Machine-learning estimates, not calculations

formula & functional & interfacial work of separation [J/m2] \\
\hline
PdHg(110) (P4/mmm) on an YPt3(100) (Pm-3m) substrate & ML-estimated r2SCAN+rVV10 & 2.86 \\